Machine-learning estimates, not calculations

α-Al2O3, nearest-neighbor pair of substitutional tin on the aluminum sublattice and a Li_Al substitution by surrogate HSE06 (remark: shallow levels aren't counted) → energy of the +2/+1 transition below the conduction band bottom 7.74 eV
monoclinic HfO2 [P21/c], yttrium in place of one hafnium atom paired with a sodium atom at an interstitial site by ML-HSE06 (remark: shallow levels aren't counted) → CBM-referenced depth of ε(+1/0) 5.4 eV
bixbyite In2O3, W occupying one In site and one Fe atom in an interstitial position side by side by estimated HSE06 (remark: shallow levels aren't counted) → E_C − ε(+4/+3) 1.36 eV
anatase TiO2, substitutional Mg on the Ti site as a nearest neighbour of one Lu atom in place of a host Ti atom by ML-predicted HSE06 (remark: shallow levels aren't counted) → depth of the -1/-3 level below the CBM 2.26 eV
low quartz (SiO2), Sr replacing a Si atom paired with a vacancy on the Si site by ML-estimated HSE06 (remark: shallow levels aren't counted) → distance of the -3/-4 level below the conduction band 1.4 eV
wurtzite GaN, P on Ga's site next to interstitial N by ML-HSE06 (remark: shallow levels aren't counted) → depth of the +2/+1 level below the CBM 2.33 eV
4H-SiC [P63mc], Te_C substitutional defect with interstitial Be as its nearest neighbour by ML-estimated HSE06 (remark: shallow levels aren't counted) → charge transition level (+2/+1) below the conduction band minimum 0.8 eV
sphalerite ZnTe, W on the Zn site next to the Te vacancy by ML-estimated HSE06 (remark: shallow levels aren't counted) → +1/0 level below the conduction band minimum 1.3 eV
fluorite CeO2, Be atom occupying a Ce site next to Mg replacing a Ce atom by surrogate HSE06 (remark: shallow levels aren't counted) → ε(+1/0) measured down from the conduction band edge 2.77 eV
rutile SnO2, B on Sn's site next to In on Sn's site by ML-predicted HSE06 (remark: shallow levels aren't counted) → E_C − ε(+1/0) 2.38 eV
rock-salt MgO, F_O substitutional defect and an extra Fe atom between lattice sites on neighbouring sites by surrogate HSE06 (remark: shallow levels aren't counted) → transition level below conduction band (+1/0) 0.2 eV
cubic BN, zinc replacing a boron atom next to a vacant boron site by ML-HSE06 (remark: shallow levels aren't counted) → depth of the -1/-2 level below the CBM 2.91 eV
2H-WS2 [P63/mmc], Ta in place of one W atom paired with a Ti_W substitution by surrogate HSE06 (remark: shallow levels aren't counted) → depth of the -2/-3 level below the CBM 0.27 eV
β-Ga2O3, Cl_O-Si_O pair by ML-HSE06 (remark: shallow levels aren't counted) → transition level below conduction band (+5/+3) 2.27 eV